ML estimates for possibly hypothetical materials

Crystal  Symmetry  Functional  Total DOS at the Fermi energy [per eV per atom]
Zr5V3Zn4Cu3  No. 38  ML-r2SCAN  0.7